Q: What does ML-r2SCAN on a learned potential's paths give for Sc migration by the vacancy mechanism in Sc2O3 (Fddd) (charge: 3, path: the easiest)?
A: The migration barrier is 1.9 eV.